Values estimated by a neural network for real and hypothetical materials (not calculations).

Pt in Rh at 900 K was studied in ML-r2SCAN meta-GGA, where its segregation free energy at grain boundaries (ΔF_seg) equals -0.21 eV.
Within ML-r2SCAN meta-GGA, Yb2Ga3Co3Sb6 (Cmcm) is found to have an unscreened plasma frequency of 2.21 eV.
Within ML-r2SCAN meta-GGA, Ba2GaMg5MnRh2 (Pm) is found to have a ΔHf of -0.27 eV/atom.
The (120) surface of Li8Th3ZrS12 (P2) was studied in an ML model of the study of adsorption in HSE06 (starting from r²SCAN's structures), where its CO adsorption energy (HSE06) equals -0.48 eV.
Within ML-r²SCAN+rVV10, P-43m Cu3NbSe4(110) on P-6m2 WC(10-10) (remark: this method failed a lab check) is found to have an interface separation energy of 1.17 J m⁻².
Ir2Os5Zn (R-3m) was studied in ML-r2SCAN meta-GGA, where its bulk elastic modulus equals 340 GPa.
Within ML-r²SCAN+rVV10, the (11-21) facet of AgBi9Li26 (P-62m) is found to have a surface energy γ of 0.63 J m⁻².
Within ML-r2SCAN meta-GGA, Fe3Co3Bi2O14 (P-3) is found to have an average linear thermal expansion coefficient at 300 K of 6.8 ppm/°C.
crystalline WZrC2 deposited on a-ZrO2, with 7 interfacial O atoms per nm² was studied in ML-r2SCAN meta-GGA (remark: a learned potential made the glass), where its unrelaxed W_sep equals 2.78 J m⁻².
Within ML-r²SCAN on a learned potential's paths, Mg migration by the vacancy mechanism in MgZrAu (P-62m) (path: the easiest) is found to have a migration barrier of 0.74 eV.
Within ML-r²SCAN+D4, Rb4TeSe (Pnnm) is found to have a ΔHf of -1.21 eV/atom.
a-Hf28Te14S58 was studied in ML-r2SCAN meta-GGA (remark: a learned potential made the glass), where its low-frequency dielectric constant equals 18.1.
Within ML-r²SCAN+rVV10, amorphous Sb87Ta8La5 oxide (remark: a learned potential made the glass) is found to have a density of 5.95 g/cc.
the AlGaN (Al fraction 0.125)/In0.125Al0.4375Ga0.4375N heterojunction (substrate: GaN(10−10)) was studied in ML-HSE06 with spin–orbit coupling (remark: this method failed a lab check), where its barrier height for holes going from Al0.125Ga0.875N to In0.125Al0.4375Ga0.4375N equals 0.07 eV.
The (11-20) facet of Be9Mo2Ti (R-3m) was studied in ML-r2SCAN meta-GGA, where its workfunction equals 4.69 eV.
The (211) facet of Cr5Cu3La2Sc8 (I4/mmm) was studied in ML-DFT (PBEsol), where its workfunction equals 3.26 eV.
Cd4Cu2Mg3O18Sc6 (Fd-3m) was studied in ML-HSE06 hybrid DFT, where its ε_inf equals 3.93.
Br2Ca12O27W3 (C2) was studied in an ML model of a calculation of effective masses (r²SCAN on HSE06's structure, without spin-orbit coupling), where its average effective mass of holes equals 15.0 m₀.
Au2Se3O10 in bilayer form was studied in ML-r²SCAN+rVV10 (remark: this method failed a lab check), where its separation work equals 0.396 J m⁻².
A neutral oxygen monovacancy in KO6ScSi2 (C2/c) (O-rich) was studied in ML-r2SCAN meta-GGA, where its formation enthalpy equals 6.14 eV.
The (001) facet of AgGaLaO6Ta (P2_1) was studied in ML-r2SCAN meta-GGA, where its valence band maximum below the vacuum level equals 5.76 eV.
O7P2Pb2Pd (C2/c) was studied in ML-r2SCAN meta-GGA, where its ε_inf equals 4.03.
Within an ML model of a learned potential, amorphous Ge25Se29Te46 is found to have a density of 4.82 g/cc.
The (10-10) facet of K6MnSe4 (P6_3mc) was studied in ML-r²SCAN+rVV10, where its valence band maximum below the vacuum level equals 2.48 eV.
The (103) surface of Ba2BiF2 (I4/mmm) was studied in ML-r2SCAN meta-GGA, where its workfunction equals 2.68 eV.
Al2O6SrTi (P1) was studied in ML-r2SCAN meta-GGA, where its bulk elastic modulus equals 121 GPa.
A bromine monovacancy in BrI3Mg2 (R-3m) was studied in ML-HSE06 hybrid DFT (remark: further charges may be stable), where its trap level Et − Ev (-/0) equals 3.63 eV.
AuH12N6O8S2Zr2 (I-42d) was studied in ML-HSE06 hybrid DFT, where its estimated electronic band gap equals 2.60 eV.
Within ML-r²SCAN+rVV10, the cubic ScPt3 (100)/AuCu3-type TmIn3 (100) interface, lattice match 2 (remark: this method failed a lab check) is found to have an interface separation energy of 4.03 J m⁻².
Within ML-r2SCAN meta-GGA, CuP7 (I4_1/acd) is found to have an electron effective mass of 0.97 m₀.
Within ML-r2SCAN meta-GGA, the (111) facet of MgO3Pd (Cmme) is found to have a surface energy γ of 1.51 J m⁻².
Within ML-DFT-LDA, the (211) facet of Sr7Ta (Fm-3m) is found to have a surface energy γ of 0.49 J m⁻².